Surrogate-model predictions

Pm (0001) [P6₃/mmc] on top of beryllium oxide (0001)A [P6₃mc] | estimated r2SCAN+rVV10 (remark: this method failed a lab check: work of separation) | interfacial work of separation 1.63 J/m²
osmium (101̄1) [P6₃/mmc] on top of Hf₅Te₄ (100) [I4/m] | estimated r2SCAN+rVV10 | interfacial work of separation 2.81 J/m²
CuZn(110) on C(110) (diamond structure) | estimated r2SCAN+rVV10 (remark: this method failed its lab check) | interfacial work of separation 2.97 J/m²
zirconia (001) [P4₂/nmc] on top of magnesium germanium phosphide (001) [I4̄2d] | estimated r2SCAN+rVV10 | interfacial work of separation 1.22 J/m²
Zr₅Te₄ (100) [I4/m] on top of tungsten disilicide (110) [I4/mmm] | estimated r2SCAN+rVV10 | interfacial work of separation 1.23 J/m²
chromium monoboride (111) [Cmcm] on top of tungsten (100) [Pm3̄n] | estimated r2SCAN+rVV10 | interfacial work of separation 5.62 J/m²
Pnma SrRuO3(010) on P4/nmm InBi(001) | estimated r2SCAN+rVV10 | interfacial work of separation 0.82 J/m²
NaHoS₂ (0001) [R3̄m] on top of copper indium sulfide (101) [I4̄2d] | estimated r2SCAN+rVV10 | interfacial work of separation 0.44 J/m²
platinum (001) on a scandium nitride (001) substrate | estimated r2SCAN+rVV10 (remark: this method failed its lab check) | interfacial work of separation 2.2 J/m²
P63/mmc Hf(0001) on I-42d CdSiAs2(110) | estimated r2SCAN+rVV10 (remark: this method failed a lab check: work of separation) | interfacial work of separation 2.72 J/m²
BaCu₂Se₂ (101) [Pnma] on top of manganese telluride (0001) [P6₃/mmc] | estimated r2SCAN+rVV10 | interfacial work of separation 1.21 J/m²
Ni(111) on MgO(001) (rock salt structure) | estimated r2SCAN+rVV10 (remark: this method failed a lab check: a work of adhesion's change between two substrates) | interfacial work of separation 1.12 J/m²
ThIr₅ (101̄0) [P6/mmm] on top of Ti₆O (0001) [P3̄1c] | estimated r2SCAN+rVV10 | interfacial work of separation 5.97 J/m²
Cu₃Au (100) [Pm3̄m] on top of NbPd₃ (001) [I4/mmm] | estimated r2SCAN+rVV10 | interfacial work of separation 4.69 J/m²
manganese antimonide (101̄1) [P6₃/mmc] on top of molybdenum disilicide (101) [I4/mmm] | estimated r2SCAN+rVV10 | interfacial work of separation 2.32 J/m²
platinum (001) on a rock salt-structured tantalum nitride (110) substrate | estimated r2SCAN+rVV10 (remark: this method has passed no lab check, and failed one on pairs that react) | interfacial work of separation 4.5 J/m²
scandium monosilicide (010) [Cmcm] on top of Nb₃B₄ (001) [Immm] | estimated r2SCAN+rVV10 | interfacial work of separation 2.95 J/m²
magnesium dititanate (110) [Cmcm] on top of disilicon dinitride oxide (110) [Cmc2₁] | estimated r2SCAN+rVV10 | interfacial work of separation 2.07 J/m²
niobium ditelluride (201̄) [C2/m] on top of NbPd₃ (101) [I4/mmm] | estimated r2SCAN+rVV10 | interfacial work of separation 2.26 J/m²
Pb(111) on Sn-ended Ti2SnC(0001) (211 MAX structure) | estimated r2SCAN+rVV10 (remark: this method has passed no lab check, and failed one on pairs that react) | interfacial work of separation 1.14 J/m²
V₃B₄ (001) [Immm] on top of niobium phosphide (001) [I4₁md] | estimated r2SCAN+rVV10 | interfacial work of separation 4.37 J/m²
Cu(111) on TiSi2(010) (C49 structure) | estimated r2SCAN+rVV10 (remark: this method has passed no lab check, and failed one on pairs that react) | interfacial work of separation 3.13 J/m²
ytterbium disilicide (112̄0) [P6/mmm] on top of zirconium silicon sulfide (001) [P4/nmm] | estimated r2SCAN+rVV10 | interfacial work of separation 0.8 J/m²
Pd₇Se₄ (010) [P2₁2₁2] on top of LaCuO₃ (011̄2) [R3̄c] | estimated r2SCAN+rVV10 | interfacial work of separation 1.89 J/m²
TmAu (100) [Pm3̄m] on top of copper dialuminide (211) [I4/mcm] | estimated r2SCAN+rVV10 | interfacial work of separation 2.82 J/m²
NbIr (110) [P4/mmm] on top of gadolinium antimonide (100) [Fm3̄m] | estimated r2SCAN+rVV10 | interfacial work of separation 2.84 J/m²
ScRh₃ (110) [Pm3̄m] on top of copper cadmium tin sulfide (001) [I4̄2m] | estimated r2SCAN+rVV10 (remark: this method failed a lab check: work of separation) | interfacial work of separation 2.22 J/m²
I-42d CuAlS2(110) on Cc Cu2GeS3(010) | estimated r2SCAN+rVV10 | interfacial work of separation 1.45 J/m²
Ti₅Al₂C₃ (0001) [R3̄m] on top of molybdenum disilicide (110) [I4/mmm] | estimated r2SCAN+rVV10 | interfacial work of separation 4.66 J/m²
tungsten (110) [Im3̄m] on top of titanium trisulfide (101̄) [P2₁/m] | estimated r2SCAN+rVV10 (remark: this method failed a lab check: work of separation) | interfacial work of separation 3.21 J/m²
P21/c MoO2(010) on P6/mmm LaZn5(0001) | estimated r2SCAN+rVV10 | interfacial work of separation 1.94 J/m²
LiZn (110) [Fd3̄m] on top of Y₃TaO₇ (100) [C222₁] | estimated r2SCAN+rVV10 (remark: this method failed a lab check: work of separation) | interfacial work of separation 1.42 J/m²